Surrogate-model predictions

When Ta interstitial with charge +3 in BAs [F-43m] (zinc-blende) is calculated with surrogate HSE06, the migration enthalpy is 2.39 eV.

When Hf_int in the +4 charge state in rhombohedral YOF is calculated with ML-predicted r2SCAN, the activation energy for migration is 2.4 eV.